Predictions of a model fitted to DFT for materials that may not exist:

formula	theory	grain-boundary segregation free energy ΔG_seg [eV]
W impurity in Al at T = 650 K	ML-DFT-r2SCAN	-0.35
Ti impurity in Pd at T = 400 K	ML-DFT-r2SCAN	-0.04